Machine-learning estimates for possibly hypothetical materials (not simulated directly):

KO2F2 in C2/m
functional: ML-r2SCAN+rVV10
remark: without LO-TO splitting
highest phonon wavenumber at q = 0 (without LO–TO splitting): 1566 cm^-1

PtSr2O4 in P-62m
functional: ML-r²SCAN
remark: without LO-TO splitting
highest phonon wavenumber at q = 0 (without LO–TO splitting): 624 cm^-1

CH4N3Rb in Pnma
functional: ML-r2SCAN+rVV10
remark: without LO-TO splitting
highest phonon wavenumber at q = 0 (without LO–TO splitting): 3520 cm^-1

Ca2SmH7 in P-421c
functional: ML-r²SCAN
remark: without LO-TO splitting
highest phonon wavenumber at q = 0 (without LO–TO splitting): 1290 cm^-1

CaBiTaO6 in P-31c
functional: ML-r²SCAN
remark: without LO-TO splitting
highest phonon wavenumber at q = 0 (without LO–TO splitting): 683 cm^-1

HgS2O7 in P-1
functional: ML-HSE
remark: without LO-TO splitting
highest phonon wavenumber at q = 0 (without LO–TO splitting): 1358 cm^-1

ScAgCaF6 in P42nm
functional: ML-r²SCAN
remark: without LO-TO splitting
highest phonon wavenumber at q = 0 (without LO–TO splitting): 542 cm^-1

ScCdYTe4 in Imma
functional: ML-r²SCAN
remark: without LO-TO splitting
highest phonon wavenumber at q = 0 (without LO–TO splitting): 227 cm^-1

FeMg14SrO16 in Pmmm
functional: ML-r2SCAN+U
remark: without LO-TO splitting
highest phonon wavenumber at q = 0 (without LO–TO splitting): 698 cm^-1

ORhScTe4 in Cm
functional: ML-r²SCAN
remark: without LO-TO splitting
highest phonon wavenumber at q = 0 (without LO–TO splitting): 450 cm^-1

NaNbWO6 in R3
functional: ML-r²SCAN
remark: without LO-TO splitting
highest phonon wavenumber at q = 0 (without LO–TO splitting): 969 cm^-1

PdNdRbO3 in C2/m
functional: ML-r²SCAN
remark: without LO-TO splitting
highest phonon wavenumber at q = 0 (without LO–TO splitting): 642 cm^-1